Surrogate-model predictions

Crystal; Functional; Remark; Work of separation [J/m^2]
W5Si3 (101)–Pb (111) interface; surrogate r2SCAN+rVV10; this method has passed no lab check, and failed one on pairs that react; 1.82
film of Tm (10-10) on NbIr3 (110); surrogate r2SCAN+rVV10; -; 5.01
film of RbLaO2 (10-14) on CaF2 (110); surrogate r2SCAN+rVV10; -; 0.88
film of IrGe4 (0001) on Mo2C (101); surrogate r2SCAN+rVV10; -; 3.61
Zn(0001) on BaF2(110) (fluorite structure); surrogate r2SCAN+rVV10; this method failed a lab check: a work of adhesion's change between two substrates; 0.41
film of AuSn4 (001) on Ti3InN (111); surrogate r2SCAN+rVV10; -; 2.33
film of Sc5Ge3 (0001) on MgTiO3 (0001); surrogate r2SCAN+rVV10; this method failed a lab check: work of separation; 1.98
Fm-3m Au(111) on I-42d AgInSe2(110); surrogate r2SCAN+rVV10; this method failed a lab check: work of separation; 0.92
film of Mo (111) on Bi2GeTe4 (0001); surrogate r2SCAN+rVV10; this method failed a lab check: work of separation; 2.06
CuAu(101) on MgF2(101) (rutile structure); surrogate r2SCAN+rVV10; this method failed a lab check: a work of adhesion's change between two substrates; 0.49
film of SrMnO3 (100) on Sr2Ta2O7 (010); surrogate r2SCAN+rVV10; -; 1.33
film of Pd3Sn (110) on Lu2Ti2O7 (110); surrogate r2SCAN+rVV10; this method failed a lab check: work of separation; 1.02